A fitted model's guesses for possibly hypothetical materials (not calculations)

We ran ML-r2SCAN+U shifted to the HSE06 gap on monoclinic Li₂₀Ti₂V₅Ni₃O₃₀ (space group C2) and found that its birefringence in the long-wavelength limit is 0.171.
We ran ML-r2SCAN on trigonal AlMo₂P₃ (space group P3̄m1) and found that its minimum plasma frequency is 2.24 eV.
When orthorhombic CsKHfSe₃ (space group Cmcm) is calculated with ML-r2SCAN with spin–orbit coupling, the r2SCAN gap with SOC is 1.92 eV.
When monoclinic Pr₂AuAs₂O (space group C2/m) is calculated with ML-r2SCAN, the optical absorption per unit volume of a small spherical particle in water between 400 and 700 nm is 9.3 μm²/μm³.
When the cubic Co₂MnSi(110)/cubic Ge(100) interface is calculated with ML-r2SCAN+rVV10, the interfacial dipole shift is 0.30 eV.
When CaY4F12 (space group I4/mmm) is calculated with ML-r2SCAN, the cohesion energy calculated with SO coupling is 5.90 eV/atom.
We ran ML-r2SCAN+rVV10 on MgGaAlTe3Se (space group P1) (at 300 K) and found that its median group velocity of heat-carrying phonons is 1.84 km/s.
We ran ML-r2SCAN+U on monoclinic BaTi₂O₄ (space group P2₁/m) and found that its C13 is 70 GPa.
When monoclinic Ir₂AlBi₂ (space group P2₁/m) is calculated with ML-r2SCAN+rVV10, the Fermi-level DOS including spin-orbit effects is 0.455 per eV per atom.
We ran ML-r2SCAN on triclinic Rb₃Na₂Ca₈Cd₁₂As₁₅ (space group P1̄) and found that its A^U is 0.232.
We ran ML-r2SCAN on cubic Fe₇Ni₂₃Pd₇Ru₂₈ (space group Fd3̄m) and found that its bare Drude plasma energy is 3.40 eV.
We ran ML-r2SCAN on a neutral vacancy on the C sublattice in rhombohedral TiIr₂In₄C₆ (space group R3̄m) and found that its total magnetic moment difference (cell with one vacancy minus perfect cell) is -0.001 μ_B.
We ran ML-r2SCAN on tetragonal Nb₁₀IrSb₅ (space group I422) and found that its optical absorption per unit volume of a small spherical particle in water between 700 and 1350 nm is 4.23 μm²/μm³.
We ran ML-r2SCAN on Sc4LaCa5 (space group P4/mmm) and found that its interband contribution to ε2 at 1.25 eV is 23.6.
When BaRhFe (space group C2/m) is calculated with ML-r2SCAN, the vm is 1.75 km/s.
We ran ML-r2SCAN on hexagonal GaIn₆Rh₂ (space group P6̄2m) and found that its interband contribution to ε2 at 1 eV is 51.7.